Machine-learning estimates, not calculations

cubic LaRu2(100) on trigonal strontium metaantimonate (10-12) by estimated r²SCAN+rVV10 (remark: this method failed a lab check: work of separation) => work per unit area to separate the interface into two free surfaces 2.92 J m-2
cubic scandium antimonide (100) on α-Ti3SiC2(0001) by estimated r²SCAN+rVV10 => work per unit area to separate the interface into two free surfaces 2.79 J m-2
β′-NbRu(101) on orthorhombic TaNi3(100) by estimated r²SCAN+rVV10 => work per unit area to separate the interface into two free surfaces 4.93 J m-2
P6/mmm YSi2(10-10) on I41/a BaWO4(001) by estimated r²SCAN+rVV10 (remark: this method failed a lab check: work of separation) => work per unit area to separate the interface into two free surfaces 0.53 J m-2
C40 niobium digermanide (0001) on monoclinic XeF3(10-1) by estimated r²SCAN+rVV10 (remark: this method failed a lab check: work of separation) => work per unit area to separate the interface into two free surfaces 3.56 J m-2
perovskite gadolinium orthogallate (100) on cubic silicon(110) by estimated r²SCAN+rVV10 => work per unit area to separate the interface into two free surfaces 2.02 J m-2
C49-type titanium disilicide (111) covered by palladium(111) by estimated r²SCAN+rVV10 (remark: this method has passed no lab check, and failed one on pairs that react) => reversible work per unit area to separate the interface into two free surfaces 4.1 J m-2
cubic Laves phase HfMo2(110) on cubic NbRuSb(110) by estimated r²SCAN+rVV10 (remark: this method failed a lab check: work of separation) => work per unit area to separate the interface into two free surfaces 3.87 J m-2
Nb(110) on V2C(110) (ζ-Fe2N structure) by estimated r²SCAN+rVV10 (remark: this method has passed no lab check, and failed one on pairs that react) => reversible work per unit area to separate the interface into two free surfaces 4.46 J m-2
strontium molybdate(IV) (110) covered by titanium(0001) by estimated r²SCAN+rVV10 (remark: this method has passed no lab check, and failed one on pairs that react) => reversible work per unit area to separate the interface into two free surfaces 3.67 J m-2
hexagonal cadmium(0001) on trigonal MgAl2C2(0001) by estimated r²SCAN+rVV10 (remark: this method failed a lab check: work of separation) => work per unit area to separate the interface into two free surfaces 0.87 J m-2
Fd-3m ZnGa2O4(110) on Cmc21 BaZnF4(010) by estimated r²SCAN+rVV10 => work per unit area to separate the interface into two free surfaces 0.84 J m-2